Predictions of a model fitted to DFT for materials that may not exist:

ML-r2SCAN+rVV10 run on amorphous Al₀.₅₅Zn₀.₄₅O₁.₂₇₅ (remark: a learned potential made the glass) finished: mass density = 4.02 g/cc
ML-hybrid DFT (HSE06) run on Ba2HfVS6 [Fm-3m] finished: predicted band gap Eg = 0.00 eV
ML-DFT (r2SCAN) run on In₇Pd₂Y [#187] finished: electron-phonon resistivity at 300 K = 21.2 μΩ·cm
ML-DFT (r2SCAN) run on a-Al₂O₃ covered by Pt₃Ga (remark: a learned potential made the glass) finished: rigid work of separation = 1.17 J/m^2
ML-r2SCAN+rVV10 with HSE06 band edges run on CuBS₂(110)/zinc selenide (110) heterointerface finished: barrier height for holes going from CuBS₂ to ZnSe = 0.10 eV
ML-DFT (r2SCAN) run on Ba₆GeS₁₀Si [#19] finished: high-frequency dielectric constant ε∞ (r2SCAN) = 4.80
ML-r2SCAN+rVV10 run on Bi [R-3m], dilute Ba solute finished: heat of solution with respect to the pure elemental solute = -1.31 eV
ML-DFT (r2SCAN) run on amorphous SiO₂/HfO₂ stack with an oxide layer whose cations are 75% indium and 25% bismuth (remark: a learned potential made the glass; this method failed a lab check; the HfO2 is largely crystalline) finished: change in threshold voltage = -0.348 V
ML-r2SCAN+rVV10 run on (100) Au₃Cs₂In₅ surface [#72] finished: E_surf = 0.52 J/m^2
ML-DFT (r2SCAN) run on Ba2P2S6 [P21/c], (100) surface finished: IP = 5.81 eV
ML-r2SCAN+rVV10 with HSE06 band edges run on Cu(001) on ZnTiO3(0001) (ilmenite structure) finished: electron injection barrier = 1.83 eV
ML-DFT (r2SCAN) run on 3C-SiC(001)/vanadium aluminum carbide interface finished: areal energy density of the interface = 1.44 J/m^2
ML-r2SCAN with HSE06's shift run on amorphous Ga₀.₀₇Ge₀.₁₄Te₀.₇₉ (remark: a learned potential made the glass; this method failed a lab check) finished: predicted Tauc gap = 0.62 eV
ML-DFT (r2SCAN) run on GeSb [I4mm], neutral Sb vacancy, Sb-rich finished: energy of formation = 1.02 eV
ML-r2SCAN with HSE06 band edges run on Hf₂N₂O [#164], N on the O site (remark: further charges may be stable) finished: acceptor ionization energy (0/-) = 0.18 eV
ML-r2SCAN+rVV10 run on (100) Ca₂SeTe surface [#59] finished: IP = 4.87 eV